# Approximate values from a learned model (not simulated directly)

| crystal | space group | system | functional | remark | result |
|---|---|---|---|---|---|
| InP channel with an a-Si0.8Hf0.2O1.45N0.36 dielectric | - | - | ML-r²SCAN with hybrid band edges | a learned potential made the glass; this method failed a lab check | electron barrier 3.68 eV |
| W2PF12 | No. 2 | (100)-oriented surface, from the bulk band edges | ML-HSE06 | - | ionization potential 7.36 eV |